Machine-learning estimates, not calculations

Task: estimate the estimated r²SCAN+rVV10 result for the hexagonal Be(0001)/cubic Cu(110) interface.
Answer: ideal work of separation 3.2 J m-2

Q: What does estimated r²SCAN+rVV10 give for the rhombohedral Sb(0001)/hexagonal Pd2Si(0001) interface?
A: The ideal work of separation is 1.2 J m-2.

Task: estimate the estimated r²SCAN+rVV10 result for the tetragonal Mo5Ge3(100)/monoclinic InTaO4(010) interface (remark: this method failed a lab check: work of separation).
Answer: ideal work of separation 1.6 J m-2

Q: What does estimated r²SCAN+rVV10 give for the tetragonal TiAl(101)/orthorhombic Si2CN4(100) interface (remark: this method failed a lab check: work of separation)?
A: The ideal work of separation is 2 J m-2.

Q: What does estimated r²SCAN+rVV10 give for the tetragonal Ba4Sb2O(101)/rhombohedral SmSI(0001) interface?
A: The ideal work of separation is 0.4 J m-2.

Q: What does estimated r²SCAN+rVV10 give for Fm-3m Rh(110) on C2/m Sc2Si2O7(110) (remark: this method failed a lab check: work of separation)?
A: The ideal work of separation is 1.3 J m-2.

Task: estimate the estimated r²SCAN+rVV10 result for the tetragonal Hf2Ge(101)/monoclinic Nb2Se(001) interface.
Answer: ideal work of separation 1.8 J m-2

Q: What does estimated r²SCAN+rVV10 give for the tetragonal Ta2Ni(110)/monoclinic Sc2Si2O7(010) interface (remark: this method failed a lab check: work of separation)?
A: The ideal work of separation is 2.4 J m-2.